According to ML-r2SCAN+rVV10, a-La0.71Ti0.29O1.65 (remark: a learned potential made the glass) has a material density of 5.7 g/cm³.